Estimates, from a fitted model

Each compound, then its ML-estimated lattice constant a [ångströms]
tetragonal FeTa₄Si [#124] | 6.4
tetragonal CeAsOS₂ [#129] | 4.43
FeSnH12O6Br6 [R-3] | 10.0
tetragonal Co₃Zr₂ [#139] | 6.6
hexagonal Ti₆Si₂Al [#189] | 7.0
Sr3Ta2CuO9 [P-3m1] | 5.16
rhombohedral Ge₂H₂O₃ [#148] | 11.5
CuHg [P4/mmm] | 3.04